Values estimated by a neural network for known or invented materials (not first-principles results):

an ML model of a learned potential predicts that As22Si7S71 glass has a density of 2.41 g/cm³.

an ML model of a learned potential predicts that As37Te63 glass has a density of 5.49 g/cm³.

an ML model of a learned potential gives As32Te62Ge6 glass a density of 5.38 g/cm³.

an ML model of a learned potential predicts that 80.7SiO2–7.4Al2O3–6.2La2O3–5.7MgO glass (mol%) has a density of 2.77 g/cm³.

an ML model of a learned potential predicts that 83SiO2–11.1Sc2O3–3.5Y2O3–2.3Al2O3 glass (mol%) has a density of 2.61 g/cm³.

an ML model of a learned potential predicts that As16Si18Ge31S35 glass has a density of 3.21 g/cm³.

an ML model of a learned potential predicts that As46Ga10S44 glass has a density of 3.57 g/cm³.

an ML model of a learned potential predicts that Si8Sb13Se79 glass has a density of 4.29 g/cm³.